# A fitted model's guesses (not calculations)

Crystal & Space group & Functional & Resistivity–mean free path product (ρλ) [×10⁻¹⁶ Ω m²] \\
\hline
Ca3Fe8Ge & P3m1 & ML-r2SCAN & 31 \\
Ba₂CaIn₁₂Pt₉ & I4₁/amd, tetragonal & ML-r2SCAN & 25 \\
Sc₂FeRh₄AlB₂ & P4/mbm, tetragonal & ML-r2SCAN & 31 \\
PdPtZn3 & Cmcm & ML-r2SCAN & 12 \\
Bi3CrO7 & C2221 & ML-r2SCAN & 71 \\
VFeB₃ & Cmcm, orthorhombic & ML-r2SCAN & 17 \\
YPt₆P₄ & Cmcm, orthorhombic & ML-r2SCAN & 26 \\
Hf₂Pt₄Ge₃C₃ & C2/c, monoclinic & ML-r2SCAN & 26 \\